# Neural-network predictions for known or invented materials (not first-principles results)

[ML-DFT (r2SCAN)] NiTi deposited on amorphous SiO2 (remark: a learned potential made the glass; this method failed a lab check): effective work function = 3.87 eV
[ML-DFT (r2SCAN)] In3Ru deposited on amorphous Al2O3 (remark: a learned potential made the glass; this method failed a lab check): effective work function = 3.95 eV
[ML-DFT (r2SCAN)] Ag3Ru on amorphous HfO2 (remark: a learned potential made the glass; this method failed a lab check): effective work function = 4.12 eV
[ML-DFT (r2SCAN)] Pt3Zn deposited on amorphous ZrO2, with 4.5 O/nm² at the interface (remark: a learned potential made the glass; this method failed a lab check): effective work function = 5.61 eV
[ML-DFT (r2SCAN)] LuFe deposited on amorphous SiO2 (remark: a learned potential made the glass; this method failed a lab check): effective work function = 3.32 eV
[ML-DFT (r2SCAN)] SiLa on amorphous HfO2 (remark: a learned potential made the glass; this method failed a lab check): effective work function = 3.31 eV
[ML-DFT (r2SCAN)] Lu3Pt on amorphous SiO2 (remark: a learned potential made the glass; this method failed a lab check): effective work function = 3.28 eV
[ML-DFT (r2SCAN)] Ru3Zr deposited on amorphous Al2O3 (remark: a learned potential made the glass; this method failed a lab check): effective work function = 4.17 eV
[ML-DFT (r2SCAN)] crystalline Nb3Ru deposited on amorphous Al2O3 (remark: a learned potential made the glass; this method failed a lab check): effective work function = 4.10 eV
[ML-DFT (r2SCAN)] Cu deposited on amorphous ZrO2 (remark: a learned potential made the glass; this method failed a lab check): effective work function = 4.08 eV
[ML-DFT (r2SCAN)] Pd3Tc on amorphous ZrO2 (remark: a learned potential made the glass; this method failed a lab check): effective work function = 4.63 eV
[ML-DFT (r2SCAN)] MoY deposited on amorphous SiO2 (remark: a learned potential made the glass; this method failed a lab check): effective work function = 3.18 eV
[ML-DFT (r2SCAN)] MoPd deposited on amorphous HfO2 (remark: a learned potential made the glass; this method failed a lab check): effective work function = 4.33 eV
[ML-DFT (r2SCAN)] MgZr on amorphous ZrO2 with 4.5 O/nm² between them (remark: a learned potential made the glass; this method failed a lab check): effective work function = 3.51 eV
[ML-DFT (r2SCAN)] crystalline W3Zr deposited on amorphous ZrO2, with 4.5 O/nm² at the interface (remark: a learned potential made the glass; this method failed a lab check): effective work function = 3.88 eV
[ML-DFT (r2SCAN)] largely disordered La3Pt deposited on amorphous HfO2 (remark: a learned potential made the glass; this method failed a lab check): effective work function = 3.32 eV
[ML-DFT (r2SCAN)] RhW deposited on amorphous HfO2 (remark: a learned potential made the glass; this method failed a lab check): effective work function = 4.23 eV
[ML-DFT (r2SCAN)] crystalline Ta3Mn deposited on amorphous ZrO2 (remark: a learned potential made the glass; this method failed a lab check): effective work function = 3.72 eV
[ML-DFT (r2SCAN)] largely disordered Lu3W deposited on amorphous HfO2, with 2 O/nm² at the interface (remark: a learned potential made the glass; this method failed a lab check): effective work function = 3.40 eV
[ML-DFT (r2SCAN)] MoPt deposited on amorphous HfO2, with 4.5 O/nm² at the interface (remark: a learned potential made the glass; this method failed a lab check): effective work function = 4.94 eV
[ML-DFT (r2SCAN)] largely disordered MgV deposited on amorphous ZrO2 (remark: a learned potential made the glass; this method failed a lab check): effective work function = 3.52 eV
[ML-DFT (r2SCAN)] crystalline CuPt deposited on amorphous Al2O3 (remark: a learned potential made the glass; this method failed a lab check): effective work function = 5.27 eV
[ML-DFT (r2SCAN)] crystalline Zr3AlN4 on amorphous SiO2 (remark: a learned potential made the glass; this method failed a lab check): effective work function = 3.89 eV
[ML-DFT (r2SCAN)] CoPt deposited on amorphous ZrO2 (remark: a learned potential made the glass; this method failed a lab check): effective work function = 4.82 eV
[ML-DFT (r2SCAN)] Mg3Si deposited on amorphous SiO2 (remark: a learned potential made the glass; this method failed a lab check): effective work function = 3.30 eV
[ML-DFT (r2SCAN)] crystalline ZrTiC2 on amorphous SiO2 (remark: a learned potential made the glass; this method failed a lab check): effective work function = 4.36 eV
[ML-DFT (r2SCAN)] crystalline NbRu deposited on amorphous Al2O3, with 4.5 O/nm² at the interface (remark: a learned potential made the glass; this method failed a lab check): effective work function = 4.55 eV
[ML-DFT (r2SCAN)] crystalline HfNbN2 deposited on amorphous SiO2 (remark: a learned potential made the glass; this method failed a lab check): effective work function = 4.70 eV
[ML-DFT (r2SCAN)] largely disordered Pt3Ni deposited on amorphous ZrO2, with 2 O/nm² at the interface (remark: a learned potential made the glass; this method failed a lab check): effective work function = 5.37 eV
[ML-DFT (r2SCAN)] Mo3Pt on amorphous SiO2 (remark: a learned potential made the glass; this method failed a lab check): effective work function = 4.27 eV
[ML-DFT (r2SCAN)] Mn3Pd deposited on amorphous HfO2, with 4.5 O/nm² at the interface (remark: a learned potential made the glass; this method failed a lab check): effective work function = 4.71 eV
[ML-DFT (r2SCAN)] largely disordered PdZr deposited on amorphous Al2O3 (remark: a learned potential made the glass; this method failed a lab check): effective work function = 3.73 eV